## In₀.₁₈₇₅Al₀.₆₂₅Ga₀.₁₈₇₅As/In₀.₂₅Ga₀.₇₅As₀.₈₁₂₅P₀.₁₈₇₅ heterojunction on a (001) GaAs₀.₅P₀.₅ substrate
ML-HSE06+SOC results
remark: this method failed a lab check
hole barrier from the first layer into the second: -0.27 eV

## C16H32O4 (P-1)
ML-r2SCAN+rVV10 results
energy of formation: -0.27 eV per atom

## CsCuPTeSe₂ (P2₁/c, #14), for T = 300 K
ML-r²SCAN results
isotopically pure lattice thermal conductivity: 0.317 W/(m K)

## glassy Al₂₄.₂Si₉.₈Sr₅.₁O₆₀.₉
ML-r²SCAN results
remark: a learned potential made the glass
formation energy: -3.13 eV/atom